Estimated by a model fitted to DFT

Formula & Theory & Remark & Interfacial work of separation [J/m²] \\
\hline
tetragonal Nb5Se4(100) grown on cubic AlP(110) & ML-estimated r2SCAN+rVV10 & this method failed a lab check: work of separation & 0.41 \\
cubic Cu(111) grown on orthorhombic Li2PdO2(001) & ML-estimated r2SCAN+rVV10 & this method failed a lab check: work of separation & 0.83 \\
orthorhombic Ru4Si3(001) grown on trigonal Ti2O(0001) & ML-estimated r2SCAN+rVV10 & - & 5.22 \\
hexagonal NbSi2(0001) grown on hexagonal Er(0001) & ML-estimated r2SCAN+rVV10 & - & 3.3 \\
cubic TiRe(100) grown on SiO2(001) [I-42d] & ML-estimated r2SCAN+rVV10 & this method failed a lab check: work of separation & 2.49 \\
VB(111)/Ir(111) interface & ML-estimated r2SCAN+rVV10 & this method has passed no lab check, and failed one on pairs that react & 5.08 \\
P63/mmc Co(10-10) on P6/mmm ThNi2(0001) & ML-estimated r2SCAN+rVV10 & - & 3.97 \\
cubic HoHg(100) grown on trigonal PdTe2(0001) & ML-estimated r2SCAN+rVV10 & - & 2.71 \\